ML estimates for known or invented materials.

hexagonal Ag3Hf4In3N6Zr8 (P-6m2)
functional: ML-DFT (r2SCAN)
bare Drude plasma energy: 3.0 eV

Hf6ZnIn (P4/mmm)
functional: ML-DFT (r2SCAN)
bare Drude plasma energy: 3.3 eV

Y2AuCu3Ge4 (P-4m2)
functional: ML-DFT (r2SCAN)
bare Drude plasma energy: 4.7 eV

rhombohedral LaNi3 (R-3m)
functional: ML-DFT (r2SCAN)
bare Drude plasma energy: 2.9 eV

Sr2ZrRh3 (Cmmm)
functional: ML-DFT (r2SCAN)
bare Drude plasma energy: 4.4 eV

tetragonal Ge2IrRuYb (I-4m2)
functional: ML-DFT (r2SCAN)
bare Drude plasma energy: 3.5 eV

Ba2PtZn6 (Cmc21)
functional: ML-DFT (r2SCAN)
bare Drude plasma energy: 3.3 eV

CaTiIr2Ga (I-4m2)
functional: ML-DFT (r2SCAN)
bare Drude plasma energy: 3.5 eV

rhombohedral Ag2Sr3Zn7 (R-3m)
functional: ML-DFT (r2SCAN)
bare Drude plasma energy: 4.6 eV

orthorhombic AlGa2Ir (Cmcm)
functional: ML-DFT (r2SCAN)
bare Drude plasma energy: 4.6 eV

NiAlAu4 (P3m1)
functional: ML-r2SCAN+rVV10
bare Drude plasma energy: 6.2 eV

tetragonal In3Ni12Sb (P4/mmm)
functional: ML-DFT (r2SCAN)
bare Drude plasma energy: 2.7 eV

tetragonal Ag2Pd2Si (P4/mbm)
functional: ML-DFT (r2SCAN)
bare Drude plasma energy: 4.9 eV

orthorhombic AlV2Zn2 (Cmmm)
functional: ML-DFT (r2SCAN)
bare Drude plasma energy: 3.4 eV

orthorhombic Ga7La2Rh12Y3 (C2221)
functional: ML-DFT (r2SCAN)
bare Drude plasma energy: 3.1 eV

trigonal Pd6Y2Zn (P-3m1)
functional: ML-DFT (r2SCAN)
bare Drude plasma energy: 4.1 eV

tetragonal Al4Eu5Zn (P4/mmm)
functional: ML-DFT (r2SCAN)
bare Drude plasma energy: 3.1 eV

Hf15MoC16 (P63/mmc)
functional: ML-DFT (r2SCAN)
bare Drude plasma energy: 2.4 eV

tetragonal Au2SnY2 (P42/mnm)
functional: ML-DFT (r2SCAN)
bare Drude plasma energy: 3.3 eV

trigonal Al4Co5Ge2 (P-3m1)
functional: ML-DFT (r2SCAN)
bare Drude plasma energy: 4.1 eV

monoclinic CaPdSr (P21/m)
functional: ML-r2SCAN+rVV10
bare Drude plasma energy: 2.6 eV

Mg9In14Pd18 (P-1)
functional: ML-DFT (r2SCAN)
bare Drude plasma energy: 4.8 eV

tetragonal Ag2Ga5Pt3Y5 (I41md)
functional: ML-DFT (r2SCAN)
bare Drude plasma energy: 3.3 eV

tetragonal ordered Mg0.5Zn0.5GaPd14 (I-42m)
functional: ML-DFT (r2SCAN)
bare Drude plasma energy: 4.2 eV

rhombohedral In4LaS8Sn (R3m)
functional: ML-r2SCAN+rVV10
bare Drude plasma energy: 2.0 eV

Ba7GeP2 (P-6m2)
functional: ML-DFT (r2SCAN)
bare Drude plasma energy: 1.3 eV

tetragonal PtRh4 (I4/m)
functional: ML-DFT (r2SCAN)
bare Drude plasma energy: 8.4 eV

tetragonal PdPt2Ti (P4/mmm)
functional: ML-DFT (r2SCAN)
bare Drude plasma energy: 2.6 eV

hexagonal LaPd3Ru2 (P6/mmm)
functional: ML-DFT (r2SCAN)
bare Drude plasma energy: 4.4 eV

tetragonal CrGaIn5 (P4/mmm)
functional: ML-DFT (r2SCAN)
bare Drude plasma energy: 6.1 eV

tetragonal Ga10La2Rh (I4/mmm)
functional: ML-DFT (r2SCAN)
bare Drude plasma energy: 3.9 eV

monoclinic NiO2Pt3 (C2/m)
functional: ML-DFT (r2SCAN)
bare Drude plasma energy: 3.9 eV